{"formula": "Co5AlO8", "sg": "R-3m", "case": "at 300 K", "xc": "ML-r2SCAN+U", "lattice thermal conductivity [W/(m K)]": 57}